Machine-learning estimates, not calculations

Task: estimate the surrogate HSE06 result for B on Hf's site next to interstitial Cr in monoclinic HfO2.
Answer: binding energy (positive if they attract) (B_Hf(-1) + Cr_i(+2) → B_Hf–Cr_i(+1)) 2.33 eV

Q: What does surrogate HSE06 give for the Sc_Si-N_i complex in 4H-SiC?
A: The neutral binding energy is 1.69 eV.